Within ML-r²SCAN + spin-orbit coupling, BaGaCuS6 (space group P1, No. 1) is found to have a r²SCAN energy gap with spin-orbit interaction of 1.85 eV.
Within ML-r²SCAN + spin-orbit coupling, La2BiAuSe5 (space group Cmc2_1, No. 36) is found to have a r²SCAN energy gap with spin-orbit interaction of 0.34 eV.
C28H34N4 (space group P-1) was studied in ML-r²SCAN + spin-orbit coupling, where its r²SCAN energy gap with spin-orbit interaction equals 2.79 eV.
Within ML-r²SCAN + spin-orbit coupling, K2Bi2SeS3 (space group Imm2, No. 44) is found to have a r²SCAN energy gap with spin-orbit interaction of 0.74 eV.
LaBiOSe2 (space group P4/nmm, No. 129) was studied in ML-r²SCAN + spin-orbit coupling, where its r²SCAN energy gap with spin-orbit interaction equals 0.33 eV.
K10Ru2XeF20 (space group C2/c, No. 15) was studied in ML-r²SCAN + spin-orbit coupling, where its r²SCAN energy gap with spin-orbit interaction equals 1.36 eV.
AcLaGa4Cl2O8 (space group P1, No. 1) was studied in ML-r²SCAN + spin-orbit coupling, where its r²SCAN energy gap with spin-orbit interaction equals 3.94 eV.
C2H7N4SBr (space group P-1, No. 2) was studied in ML-r²SCAN + spin-orbit coupling, where its r²SCAN energy gap with spin-orbit interaction equals 3.35 eV.